Estimated by a model fitted to DFT

estimated r2SCAN+rVV10 run on Pnma PbBr2(101) on F-43m CdTe(110) finished: work of separation per unit area = 0.42 J/m²
estimated r2SCAN+rVV10 run on Pt2Ge3(201)/YN(100) (remark: this method failed a lab check: work of separation) finished: work of separation per unit area = 1.64 J/m²
estimated r2SCAN+rVV10 run on In4Te3(010)/ScAuSn(110) finished: work of separation per unit area = 0.99 J/m²
estimated r2SCAN+rVV10 run on ZnV2O6(10-1)/Ca2ZnN2(001) finished: work of separation per unit area = 1.15 J/m²
estimated r2SCAN+rVV10 run on MnPd(001)/Hf2Si(001) finished: work of separation per unit area = 3.67 J/m²
estimated r2SCAN+rVV10 run on Be(0001)/Rh(111) finished: work of separation per unit area = 5.13 J/m²
estimated r2SCAN+rVV10 run on F-43m ThNiSn(110) on Pnma PbBr2(101) finished: work of separation per unit area = 1.27 J/m²
estimated r2SCAN+rVV10 run on Pm-3m KMgF3(100) on R-3m NaHoS2(10-14) finished: work of separation per unit area = 1.11 J/m²
estimated r2SCAN+rVV10 run on Fm-3m HfC(100) on P6/mmm LaZn5(10-10) finished: work of separation per unit area = 2.19 J/m²
estimated r2SCAN+rVV10 run on Mo3Te4(01-12)/Ac(111) finished: work of separation per unit area = 1.65 J/m²
estimated r2SCAN+rVV10 run on Fm-3m ZrN(100) on I41/amd ZrSiO4(110) (remark: this method failed a lab check: work of separation) finished: work of separation per unit area = 1.05 J/m²
estimated r2SCAN+rVV10 run on Mg(0001)/BaCu2O2(001) (remark: this method failed a lab check: work of separation) finished: work of separation per unit area = 1.28 J/m²
estimated r2SCAN+rVV10 run on YMg(100)/Ta3AlC2(0001) finished: work of separation per unit area = 3.11 J/m²
estimated r2SCAN+rVV10 run on Nb3Ge(110)/VTc(110) finished: work of separation per unit area = 4.95 J/m²
estimated r2SCAN+rVV10 run on Mo3Ga(111)/NdB6(111) finished: work of separation per unit area = 3.05 J/m²
estimated r2SCAN+rVV10 run on Au(110)/BaSnF6(01-12) (remark: this method failed a lab check: work of separation) finished: work of separation per unit area = 0.46 J/m²